ML estimates for materials that may not exist

According to ML-r2SCAN, Sc3Zn2Sn in Cmmm has a density of states at the Fermi level of 0.607 per eV per atom.

At the ML-r2SCAN level, Ca1 La2 Zn1 in P4/mmm, tetragonal shows a density of states at the Fermi level of 0.98 per eV per atom.

According to ML-r2SCAN, Ag6 Au4 In1 La5 Mg1 in P4/nmm, tetragonal has a density of states at the Fermi level of 0.627 per eV per atom.

At the ML-r2SCAN level, SrPd4Zn4 in I4/m shows a density of states at the Fermi level of 0.366 per eV per atom.

According to ML-r2SCAN+rVV10, La2 Mo1 Rh9 in Cmc2₁, orthorhombic has a density of states at the Fermi level of 0.84 per eV per atom.

According to ML-r2SCAN, As1 Ir6 La2 Si1 in R3̄m, rhombohedral has a density of states at the Fermi level of 0.559 per eV per atom.

At the ML-r2SCAN level, Ba2Pd4SiGe3 in P-4m2 shows a density of states at the Fermi level of 0.558 per eV per atom.

According to ML-r2SCAN, Lu5 Sb2 Te2 in Cmce, orthorhombic has a density of states at the Fermi level of 0.658 per eV per atom.

At the ML-r2SCAN level, Cu1 Fe1 Pd2 in P4/mmm, tetragonal shows a density of states at the Fermi level of 0.396 per eV per atom.

At the ML-r2SCAN level, In2 La1 Re2 Sn1 Ti4 in Pm, monoclinic shows a density of states at the Fermi level of 0.586 per eV per atom.

At the ML-r2SCAN level, Ca1 In3 Pt2 in Pn3̄m, cubic shows a density of states at the Fermi level of 0.490 per eV per atom.

According to ML-r2SCAN, CaNi3Ge2 in C2/m has a density of states at the Fermi level of 0.521 per eV per atom.

According to ML-r2SCAN, C1 Co1 Si1 Y1 in P4/nmm, tetragonal has a density of states at the Fermi level of 0.267 per eV per atom.

According to ML-r2SCAN, Co1 Fe2 Ni1 P2 in Pmc2₁, orthorhombic has a density of states at the Fermi level of 0.367 per eV per atom.

At the ML-r2SCAN level, Ga1 Mn1 Pt5 in P4/mmm, tetragonal shows a density of states at the Fermi level of 0.673 per eV per atom.

According to ML-r2SCAN, B3 Ge4 Lu3 Sr3 Y4 in P31m, trigonal has a density of states at the Fermi level of 0.322 per eV per atom.